- La4BaSi3O13 [P6_3, No. 173]: ML-HSE predicted band gap 6.41 eV
- BeSrKH6 [F-43m, No. 216]: ML-HSE predicted band gap 0.04 eV